Estimates for ideal, clean interfaces

Compound & Functional & Remark & W$_{sep}$ [J/m²] \\
\hline
Fm$\bar{3}$m PaAs(100)/I4/mcm Pt$_3$Ge(112) interface & estimated r2SCAN+rVV10 & - & 3.07 \\
Fm$\bar{3}$m CoSi$_2$(111)/P$\bar{6}$m2 MoP(0001) interface & estimated r2SCAN+rVV10 & - & 4.68 \\
P63/mmc Mg(10-10) on R-3m GaGeTe(0001) & estimated r2SCAN+rVV10 & this method failed a lab check: work of separation & 0.35 \\
P2/c InNbO$_4$(110)/R$\bar{3}$ MnTiO$_3$(10$\bar{1}$4) interface & estimated r2SCAN+rVV10 & - & 1.84 \\
P-62m TaN(11-20) on Pm-3m TiRu(100) & estimated r2SCAN+rVV10 & - & 4.76 \\
Fm$\bar{3}$m NbN(100)/F$\bar{4}$3m YNiBi(110) interface & estimated r2SCAN+rVV10 & this method failed a lab check: work of separation & 1.61 \\
Pm$\bar{3}$m Pd$_3$Sn(111)/P$\bar{3}$m1 Sb$_2$Te(0001) interface & estimated r2SCAN+rVV10 & - & 1.31 \\
I41/amd Mo2N(001) on Pm-3m ScAl3(110) & estimated r2SCAN+rVV10 & - & 3.19 \\
P42/mnm MoO2(100) on P4/mbm Hf3Ge2(100) & estimated r2SCAN+rVV10 & - & 2.74 \\
Pnma Ni2Ge(101) on R-3m Bi4Te3(10-14) & estimated r2SCAN+rVV10 & this method failed a lab check: work of separation & 1.39 \\
P63/mmc MnSb(10-10) on Cmc21 BaZnF4(010) & estimated r2SCAN+rVV10 & this method failed a lab check: work of separation & 0.4 \\
P6$_3$/mmc Mg(10$\bar{1}$1)/P4$_2$/mnm GeO$_2$(110) interface & estimated r2SCAN+rVV10 & this method failed a lab check: work of separation & 1.9 \\
Pnma ZrPtGe(001)/P4/nmm LaOCl(001) interface & estimated r2SCAN+rVV10 & this method failed a lab check: work of separation & 0.66 \\
P6$_3$/mmc AgCoO$_2$(0001)/R$\bar{3}$c GaF$_3$(0001) interface & estimated r2SCAN+rVV10 & - & 1.39 \\
R$\bar{3}$m RbSmO$_2$(0001)/Fm$\bar{3}$m Cs$_2$GeF$_6$(111) interface & estimated r2SCAN+rVV10 & - & 0.31 \\
Fm$\bar{3}$m Pb(100)/Pm$\bar{3}$m TbZn(110) interface & estimated r2SCAN+rVV10 & - & 1.6 \\
P3121 Se(10-10) on R-3m BaTiF6(01-12) & estimated r2SCAN+rVV10 & - & 0.2 \\
P6$_3$/mmc Zr(0001)/R$\bar{3}$ In$_6$WO$_{12}$(0001) interface & estimated r2SCAN+rVV10 & this method failed a lab check: work of separation & 4.14 \\
Im$\bar{3}$m W(110)/Fm$\bar{3}$m NdSe(100) interface & estimated r2SCAN+rVV10 & - & 2.16 \\
Pm$\bar{3}$m TmAu(100)/P6$_3$/mmc V$_2$AlC(0001) interface & estimated r2SCAN+rVV10 & - & 3.62 \\
I4/mmm WSi$_2$(001)/Fm$\bar{3}$m Ag(111) interface & estimated r2SCAN+rVV10 & - & 2.25 \\
Pm$\bar{3}$m LiTl(111)/P6/mmm SrPd$_5$(0001) interface & estimated r2SCAN+rVV10 & - & 2.88 \\
I4/mcm Mo$_5$Si$_3$(110)/Fm$\bar{3}$m AcH$_2$(110) interface & estimated r2SCAN+rVV10 & - & 1.61 \\
P-3m1 SnS2(0001) on R-3m AgInO2(01-12) & estimated r2SCAN+rVV10 & - & 0.47 \\
Fd$\bar{3}$m LuRh$_2$(100)/P6/mmm HfB$_2$(0001) interface & estimated r2SCAN+rVV10 & - & 4.97 \\
P4/mmm PdHg(110)/Pm$\bar{3}$m VRh$_3$(110) interface & estimated r2SCAN+rVV10 & - & 2.98 \\
In(101)–lithiophosphate-type Li$_3$PO$_4$(110) interface & estimated r2SCAN+rVV10 & this method failed a lab check: a work of adhesion's change between two substrates & 0.33 \\
Pm$\bar{3}$m MgPd(111)/Pm$\bar{3}$m ZrIr$_3$(100) interface & estimated r2SCAN+rVV10 & - & 3.78 \\
Na(110)–orthorhombic perovskite-type LaInO$_3$(001) interface & estimated r2SCAN+rVV10 & this method failed a lab check: a work of adhesion's change between two substrates & 1.16 \\
R$\bar{3}$m Bi(01$\bar{1}$2)/P2$_1$/c MoO$_2$(010) interface & estimated r2SCAN+rVV10 & - & 0.47 \\
Fm$\bar{3}$m ZrN(100)/R$\bar{3}$m Bi$_4$Te$_3$(01$\bar{1}$5) interface & estimated r2SCAN+rVV10 & this method failed a lab check: work of separation & 1.28 \\
Fd-3m PrMg2(100) on Fm-3m MnO(100) & estimated r2SCAN+rVV10 & this method failed a lab check: work of separation & 1.69 \\